Estimates from a network trained on simulations for possibly hypothetical materials (not simulated directly):

Within ML-r2SCAN, C₃N in R3̄ is found to have a predicted Eg of 0.81 eV. Bi₂NbO₅ in P2/c was studied in ML-r2SCAN+rVV10, where its predicted Eg equals 0.00 eV. Within ML-r2SCAN, NbCrSn in P6̄2m is found to have a predicted Eg of 0.00 eV. Sr4Pt3Cu in Pmm2 was studied in ML-revTPSS, where its predicted Eg equals 0.00 eV. Within ML-r2SCAN+rVV10, Zr₈As₅Te₃ in R3̄m is found to have a predicted Eg of 0.00 eV. Within ML-r2SCAN+rVV10, NH4In4Cl5 in P-4 is found to have a predicted Eg of 2.04 eV. Zr₇TaW₁₂O₄₈ in P1 was studied in ML-r2SCAN, where its predicted Eg equals 0.20 eV. W₄Ni₂Hf₃Ir₇ in Pm was studied in ML-r2SCAN, where its predicted Eg equals 0.00 eV.